Estimated by a model fitted to DFT

* tetragonal BaTiO3 (110)/IrP3 (110) stack: estimated r²SCAN+rVV10 separation work 1.18 J m⁻²
* TmAu (100)/NdPt2 (110) stack: estimated r²SCAN+rVV10 separation work 3.55 J m⁻²
* LiYF4 (101) (scheelite type) covered by Ni (001): estimated r²SCAN+rVV10 (remark: this method failed a lab check: a work of adhesion's change between two substrates) ideal work of separation (W_sep) 0.62 J m⁻²
* Rb3AuO (100)/BaMoO4 (001) stack: estimated r²SCAN+rVV10 separation work 0.68 J m⁻²